# Output of a DFT surrogate

compound; symmetry; case; method; result
LaMn2Ge2(103); I4/mmm; -; ML-RPBE; RPBE adsorption energy of H 0.07 eV
LaCrC2(100); Amm2; -; ML-RPBE; RPBE adsorption energy of H -0.72 eV
Sr2IrO4(001); I4/mmm; -; ML-RPBE; RPBE adsorption energy of O 2.40 eV
Sc6PTe5(010); C2/m; -; ML-r2SCAN; meta-GGA (r2SCAN) adsorption energy for *H -0.68 eV
GaTi3N4(0001); R-3m; -; an ML model of the study of adsorption in HSE06 (starting from r²SCAN's structures); adsorption energy E_ads of H at the HSE06 level -0.44 eV
Y3Sc4Zn6Sn2Bi9(11-22); P-6m2; -; ML-RPBE; RPBE adsorption energy of S -1.68 eV
SrRh2Se4(02-21); R-3m; -; ML-RPBE; RPBE adsorption energy of O 1.07 eV
Sc9Os6Te2; P4mm; (001) surface; ML-BEEF-vdW, on RPBE's structures; adsorption energy ΔE_H calculated with the BEEF-vdW functional -0.44 eV